* TiCu₄As₃ in No. 123: ML-r²SCAN formation energy from the elements -0.15 eV per atom